ML-r2SCAN+rVV10 predicts that a (10-12)-oriented surface of Ba3(P2S6)S (P63) has a surface energy of 0.5 J/m2.